amorphous HfO2/Ru3Ni interface | ML-DFT-r2SCAN (remark: a learned potential made the glass) | work of adhesion W_ad for rigid separation: 2.0 J/m2
amorphous SiO2/ZrRh interface | ML-DFT-r2SCAN (remark: a learned potential made the glass) | work of adhesion W_ad for rigid separation: 2.1 J/m2
amorphous ZrO2/LuCa interface | ML-DFT-r2SCAN (remark: a learned potential made the glass) | work of adhesion W_ad for rigid separation: 4.1 J/m2
amorphous Al2O3/Hf3Ta interface | ML-DFT-r2SCAN (remark: a learned potential made the glass) | work of adhesion W_ad for rigid separation: 4.0 J/m2
largely disordered La3Ir on amorphous HfO2 with 7 O/nm² between them | ML-DFT-r2SCAN (remark: a learned potential made the glass) | work of adhesion W_ad for rigid separation: 3.5 J/m2
amorphous HfSiO4/MoPd interface, interfacial oxygen 4.5 nm⁻² | ML-DFT-r2SCAN (remark: a learned potential made the glass) | work of adhesion W_ad for rigid separation: 1.4 J/m2
amorphous HfSiO4/Au3Cu interface | ML-DFT-r2SCAN (remark: a learned potential made the glass) | work of adhesion W_ad for rigid separation: 0.4 J/m2
largely disordered LuPt on amorphous HfSiO4 with 2 O/nm² between them | ML-DFT-r2SCAN (remark: a learned potential made the glass) | work of adhesion W_ad for rigid separation: 2.8 J/m2
crystalline TaN on amorphous HfSiO4 | ML-DFT-r2SCAN (remark: a learned potential made the glass) | work of adhesion W_ad for rigid separation: 0.7 J/m2
amorphous SiO2/Sb3Ru interface | ML-DFT-r2SCAN (remark: a learned potential made the glass) | work of adhesion W_ad for rigid separation: 0.0 J/m2
amorphous HfSiO4/largely disordered IrTi interface, interfacial oxygen 2 nm⁻² | ML-DFT-r2SCAN (remark: a learned potential made the glass) | work of adhesion W_ad for rigid separation: 2.8 J/m2
amorphous Al2O3/crystalline RuW interface, interfacial oxygen 7 nm⁻² | ML-DFT-r2SCAN (remark: a learned potential made the glass) | work of adhesion W_ad for rigid separation: 1.7 J/m2
amorphous HfO2/crystalline WAl interface, interfacial oxygen 7 nm⁻² | ML-DFT-r2SCAN (remark: a learned potential made the glass) | work of adhesion W_ad for rigid separation: 3.0 J/m2
amorphous SiO2/V3Al interface | ML-DFT-r2SCAN (remark: a learned potential made the glass) | work of adhesion W_ad for rigid separation: 1.3 J/m2
amorphous ZrO2/CdZr interface | ML-DFT-r2SCAN (remark: a learned potential made the glass) | work of adhesion W_ad for rigid separation: 2.2 J/m2
amorphous ZrO2/crystalline Ta3TiN4 interface, interfacial oxygen 7 nm⁻² | ML-DFT-r2SCAN (remark: a learned potential made the glass) | work of adhesion W_ad for rigid separation: 4.7 J/m2
Mo3Ag on amorphous ZrO2 with 2 O/nm² between them | ML-DFT-r2SCAN (remark: a learned potential made the glass) | work of adhesion W_ad for rigid separation: 2.4 J/m2
amorphous SiO2/crystalline NiAlN2 interface | ML-DFT-r2SCAN (remark: a learned potential made the glass) | work of adhesion W_ad for rigid separation: 1.1 J/m2
amorphous Al2O3/crystalline V3Pt interface, interfacial oxygen 4.5 nm⁻² | ML-DFT-r2SCAN (remark: a learned potential made the glass) | work of adhesion W_ad for rigid separation: 2.5 J/m2
amorphous HfSiO4/Al3Rh interface | ML-DFT-r2SCAN (remark: a learned potential made the glass) | work of adhesion W_ad for rigid separation: 1.2 J/m2
amorphous ZrO2/largely disordered MoTl interface | ML-DFT-r2SCAN (remark: a learned potential made the glass) | work of adhesion W_ad for rigid separation: 0.9 J/m2
OsIn on amorphous Al2O3 | ML-DFT-r2SCAN (remark: a learned potential made the glass) | work of adhesion W_ad for rigid separation: 0.5 J/m2
amorphous ZrO2/Ti3Au interface | ML-DFT-r2SCAN (remark: a learned potential made the glass) | work of adhesion W_ad for rigid separation: 3.8 J/m2
amorphous Al2O3/W3Ir interface, interfacial oxygen 2 nm⁻² | ML-DFT-r2SCAN (remark: a learned potential made the glass) | work of adhesion W_ad for rigid separation: 2.3 J/m2